Task: estimate the ML-DFT-r2SCAN result for Ni₆RhZn [P4/mmm].
Answer: reflectivity (450 nm) 65.5 %

Q: What does ML-DFT-r2SCAN give for FeAsN [P21/c]?
A: The DOS at EF is 0.205 per eV per atom.

Task: estimate the ML-r2SCAN+rVV10 result for Na(110) bonded to Y₂O₃(110) (bixbyite type).
Answer: equilibrium interfacial distance d0 2.23 Å

Q: What does ML-DFT-r2SCAN give for Yb₃Ir₂Si₄ [C2/m]?
A: The C33 is 196 GPa.

Q: What does ML-DFT-r2SCAN give for Ti₂NbZn₁₂Au₃ [P6/mmm]?
A: The unscreened Drude plasma energy is 3.63 eV.

Task: estimate the ML-DFT-r2SCAN result for the Ba₂₄Mn₅Ag₂Au₅ (010) surface [C2/m].
Answer: average surface stress (fxx + fyy)/2 (positive in tension) 0.12 N/m

Task: estimate the ML-DFT-r2SCAN result for K₃Ba₂SrGa₆O₁₂ [P2₁/c] (at a temperature of 300 K).
Answer: heat-capacity-weighted relative anharmonic linewidth (% of phonon frequency) 5.14

Q: What does ML-r2SCAN+rVV10 shifted to the HSE06 gap give for Tl₄Ir₂OCl₁₀ [I4/mmm]?
A: The direct absorption onset at α = 10 μm⁻¹ is 2.09 eV.